Estimates from a network trained on simulations for materials that may not exist (not first-principles results)

ML-DFT (r2SCAN) run on Sr3Al2N4 [No. 52], at 300 K finished: lattice thermal conductivity κ_pure of isotopically pure material = 3.8 W m⁻¹ K⁻¹
ML-r2SCAN with hybrid band edges run on amorphous Zn0.9Zr0.1O1.1 on 4H-SiC (remark: a learned potential made the glass; this method failed a lab check) finished: ΔEc (insulator relative to the semiconductor) = -1.63 eV
ML-hybrid DFT (HSE06) run on YP5 [P21/m], S on P's site (remark: further charges may be stable) finished: (0/+) level relative to the valence band maximum = 0.64 eV
ML-DFT (r2SCAN) run on AuNbPd16Zn8Al6 [No. 225] finished: bulk modulus B = 167 GPa
ML-HSE06 with spin–orbit coupling run on Cd0.5Mg0.5Te–CdS0.1875Te0.8125 heterointerface on a (110) Ge substrate (remark: this method failed a lab check) finished: Ev(first layer) - Ev(second layer) = -0.16 eV
ML-r2SCAN and HSE06 run on Sr3Nd2Zn2O14 [Pmc21] finished: electronic part of the relative permittivity (εel) = 3.28
ML-r2SCAN with HSE06's shift run on Sr0.76La0.24Ox glass (remark: a learned potential made the glass; this method failed a lab check) finished: predicted optical band gap (Tauc) = 3.96 eV
ML-DFT (r2SCAN) run on glassy ScLaTiOxNy (Sc:La:Ti = 74:23:3, O:N = 68:32) (remark: a learned potential made the glass) finished: predicted band gap including tail states = 2.70 eV
ML-DFT (r2SCAN) run on Fe3CoNi3Pt [No. 111] finished: predicted band gap Eg = 0.00 eV
ML-r2SCAN with HSE06 band edges run on CoZn13/AlGaN2(10-10) contact (remark: this method failed a lab check) finished: φBn = 2.04 eV
ML-r2SCAN with HSE06 band edges run on Pb2HfTiO6 [P4mm], Ti on Hf's site (remark: further charges may be stable) finished: (−/0) level relative to the valence band maximum = 3.16 eV
ML-DFT (r2SCAN) run on RaYb2F8 [No. 12] finished: electron effective mass m* = 48 m₀
ML-DFT (r2SCAN) run on Ti4Al4Si3 [No. 139] finished: shear modulus G = 87 GPa
an ML model of a dielectric-dependent hybrid with spin–orbit coupling run on β-Al0.75In0.25GaO3–β-AlGaO3 heterointerface on a (010) β-Al1.25Ga0.75O3 substrate (remark: this method failed a lab check) finished: Ec(second layer) - Ec(first layer) = 0.69 eV
ML-r2SCAN and r2SCAN+rVV10 run on SrSnAs2 [No. 122] finished: static k value = 20.1
ML-r2SCAN+rVV10 with HSE06 band edges run on Mg3CdTe4 [P-43m], Nd on Cd's site (remark: further charges may be stable; 4f levels left out) finished: (0/+) level relative to the valence band maximum = 2.53 eV